Machine-learning estimates, not calculations

HoTe(100) on La2O2S(01-11) was studied in ML-estimated r2SCAN+rVV10 (remark: this method failed a lab check: work of separation), where its work of separation equals 0.75 J/m².